compound; symmetry; case; theory; surface energy per unit area [J m⁻²]
Zn2Ge3Te8; P4332, No. 212; (100)-oriented surface; ML-r2SCAN; 0.21
C2OP2; C2/c; (11-1) surface; ML-r2SCAN; 0.21